| formula | symmetry | theory | ε_2 at 0.5 eV excluding the intraband (Drude) term |
|---|---|---|---|
| V3Mn2Os | P4/mmm | ML-r2SCAN | 63 |
| cubic PdIn2 | No. 225 | ML-r2SCAN | 37 |
| hexagonal Hf6RhIn2 | No. 189 | ML-r2SCAN | 50 |
| monoclinic CaIn2Sn6 | No. 12 | ML-r2SCAN | 139 |
| Ta2Pb | Fddd | ML-r2SCAN | 49 |
| trigonal VAg2PdRu2 | No. 164 | ML-r2SCAN | 89 |
| orthorhombic Ca5Tb4Ge10 | No. 38 | ML-r2SCAN | 30 |
| orthorhombic CrRu2Ir | No. 63 | ML-r2SCAN | 87 |
| orthorhombic La2TcCu | No. 31 | ML-r2SCAN | 79 |
| tetragonal Ti4MoC5 | No. 87 | ML-r2SCAN | 43 |
| tetragonal CaSr12Bi3 | No. 123 | ML-r2SCAN | 32 |
| Y3AgGa2 | P-3m1 | ML-r2SCAN | 28 |
| monoclinic ordered Pd2In0.5Al0.5 | No. 12 | ML-r2SCAN | 53 |
| Ba2AgS3 | Cmcm | ML-r2SCAN+rVV10 | 12 |
| orthorhombic Sc12Ni5Bi | No. 71 | ML-r2SCAN | 62 |
| NbFeC2 | P4/mmm | ML-r2SCAN | 53 |
| cubic SrPtSi | No. 198 | ML-r2SCAN | 23 |
| cubic Ba6Fe2BrF | No. 225 | ML-r2SCAN+rVV10 | 27 |
| monoclinic Pt5Au5Sn2 | No. 12 | ML-r2SCAN | 81 |
| Ti5BeGa4 | P4/mmm | ML-r2SCAN | 49 |
| tetragonal In4SbSe3 | No. 139 | ML-r2SCAN+rVV10 | 25 |
| rhombohedral Ca8MgIn3Au2 | No. 148 | ML-r2SCAN | 69 |
| ThCoSi3 | I4mm | ML-r2SCAN | 37 |
| orthorhombic NiIr2 | No. 62 | ML-r2SCAN | 206 |